1. Ba₂PtPd₂Si [Fmmm, No. 69]: ML-r²SCAN reflectance (550 nm) 44.6 %